Surrogate-model predictions for known or invented materials (not simulated directly).

1. amorphous S68W23In9 oxide: ML-r2SCAN (remark: a learned potential made the glass) static dielectric constant 7.6
2. a-Ga₃₀.₆Al₁₂.₆B₁.₈O₃₀.₃N₂₄.₈: ML-r2SCAN (remark: a learned potential made the glass) static dielectric constant 11.3
3. amorphous Al74Nb26 oxide: ML-r2SCAN (remark: a learned potential made the glass) static dielectric constant 12.2
4. a-Ge-Ga-Se-As (28 at.% Ga, 23 at.% Se and 12 at.% As, balance Ge): ML-r2SCAN (remark: a learned potential made the glass) static dielectric constant 18.1